Machine-learning estimates, not calculations

Within ML-estimated r²SCAN+rVV10, Pca21 ZrO2(110) on R-3m B(01-12) is found to have a W_sep of 3.2 J/m2. Within ML-estimated r²SCAN+rVV10, face-centered cubic silver(100) deposited on orthorhombic tetraindium triselenide (010) (remark: this method failed a lab check: work of separation) is found to have a W_sep of 0.6 J/m2. Within ML-estimated r²SCAN+rVV10, cubic Laves phase YPt2(100) deposited on L12 trinickel silicide (100) is found to have a W_sep of 3.7 J/m2. rhombohedral gallium oxide (01-12) deposited on orthorhombic magnesium germanium nitride (010) was studied in ML-estimated r²SCAN+rVV10, where its W_sep equals 3.2 J/m2. CrB-type tantalum monoboride (001) deposited on orthorhombic strontium zinc oxide (001) was studied in ML-estimated r²SCAN+rVV10 (remark: this method failed a lab check: work of separation), where its W_sep equals 2.7 J/m2. Tl(0001) on Ta2C(0001) (anti-CdI2 structure) was studied in ML-estimated r²SCAN+rVV10 (remark: this method has passed no lab check, and failed one on pairs that react), where its W_sep equals 2.3 J/m2. Within ML-estimated r²SCAN+rVV10, fcc gold(100) deposited on hexagonal cobalt(0001) is found to have a W_sep of 3.3 J/m2. cubic rubidium selenide (110) deposited on hexagonal gallium nitride (11-20) was studied in ML-estimated r²SCAN+rVV10, where its W_sep equals 0.7 J/m2. Pa-3 PdSb2(111) on Cmce Ga(100) was studied in ML-estimated r²SCAN+rVV10, where its W_sep equals 2.1 J/m2. Within ML-estimated r²SCAN+rVV10, trigonal titanium ditelluride (0001) deposited on cubic hafnium carbide (100) is found to have a W_sep of 0.8 J/m2. Within ML-estimated r²SCAN+rVV10, 1T-PdTe2(0001) deposited on cubic iridium(110) is found to have a W_sep of 2.7 J/m2. CsCl-type thorium monotelluride (110) deposited on tetragonal dititanium nitride (111) was studied in ML-estimated r²SCAN+rVV10, where its W_sep equals 2.4 J/m2. osmium(0001) deposited on ruthenium dioxide (101) (rutile type) was studied in ML-estimated r²SCAN+rVV10 (remark: this method has passed no lab check, and failed one on pairs that react), where its W_sep equals 3 J/m2. Within ML-estimated r²SCAN+rVV10, P63/mmc Os(0001) on I4/mmm Th2N2Te(101) (remark: this method failed a lab check: work of separation) is found to have a W_sep of 1.6 J/m2. hexagonal titanium(0001) deposited on cubic rhodium silicide (100) was studied in ML-estimated r²SCAN+rVV10, where its W_sep equals 4.3 J/m2. cubic calcium(110) deposited on AlB2-type ThNi2(0001) was studied in ML-estimated r²SCAN+rVV10, where its W_sep equals 2.8 J/m2. P6/mmm YSi2(10-10) on P6/mmm ScB2(10-11) was studied in ML-estimated r²SCAN+rVV10, where its W_sep equals 2.6 J/m2. hexagonal SrP(10-10) deposited on cubic silver bromide (100) was studied in ML-estimated r²SCAN+rVV10, where its W_sep equals 1.4 J/m2. Within ML-estimated r²SCAN+rVV10, Pm-3m PrMg(110) on P-3m1 ZrS2(0001) (remark: this method failed a lab check: work of separation) is found to have a W_sep of 1.7 J/m2. B2 HoRh(110) deposited on zinc-blende zinc telluride (100) was studied in ML-estimated r²SCAN+rVV10 (remark: this method failed a lab check: work of separation), where its W_sep equals 1.7 J/m2. α-Al(111) deposited on hexagonal tantalum disilicide (0001) was studied in ML-estimated r²SCAN+rVV10, where its W_sep equals 3.2 J/m2. Within ML-estimated r²SCAN+rVV10, rutile ruthenium dioxide (100) deposited on α-Ta(110) is found to have a W_sep of 5.4 J/m2. orthorhombic dinickel germanide (101) deposited on tetragonal Nb5Se4(110) was studied in ML-estimated r²SCAN+rVV10, where its W_sep equals 1.9 J/m2. Within ML-estimated r²SCAN+rVV10, fcc gold(111) deposited on orthorhombic Cu3Sn(100) is found to have a W_sep of 2.5 J/m2.